A fitted model's guesses for known or invented materials (not simulated directly).

Calculations on I_Te in PtHfTeSe6 in P-31c (at the chemical potential limit most favorable to the defect) with ML-r2SCAN+rVV10 with HSE06 band edges (remark: further charges may be stable) yield a formation energy with Fermi level in mid gap of 1.3 eV. With ML-r2SCAN+rVV10 with HSE06 band edges, we obtain for Te_Tl in Tl2Cu2ZrS4 in C2/m (at the chemical potential limit most favorable to the defect) (remark: further charges may be stable) a formation energy with Fermi level in mid gap of 1.2 eV. Calculations on Cu_Cd in BeCdSi2As4 in I-4 with an ML model of the study of a defect (r2SCAN, against HSE06's band edges) (remark: further charges may be stable) yield a defect's formation energy in mid-gap, under the growth that favours it of -0.2 eV. With ML-r2SCAN+rVV10 with HSE06 band edges, we obtain for Al_Cs in CsGaTeS in C2/c (at the chemical potential limit most favorable to the defect) (remark: further charges may be stable) a formation energy with Fermi level in mid gap of 2.5 eV. Calculations on F_O in Sb5Si2O8(SeO3)3F in P-1 (at the chemical potential limit most favorable to the defect) with ML-r2SCAN with HSE06 band edges (remark: further charges may be stable) yield a formation energy with Fermi level in mid gap of 0.9 eV. Calculations on Cu on Mg's site in MgB7 in Imma with an ML model of the study of a defect (r2SCAN, against HSE06's band edges) (remark: further charges may be stable) yield a defect's formation energy in mid-gap, under the growth that favours it of 1.1 eV. Calculations on Ag_i in ordered In0.125Ga0.875As in F-43m with an ML model of the study of a defect (r2SCAN, against HSE06's band edges) (remark: further charges may be stable) yield a defect's formation energy in mid-gap, under the growth that favours it of 1.8 eV. Calculations on Cr_Ga in CuSbGa2Si3BN8 in Pc with an ML model of the study of a defect (r2SCAN, against HSE06's band edges) (remark: further charges may be stable) yield a defect's formation energy in mid-gap, under the growth that favours it of 1.1 eV.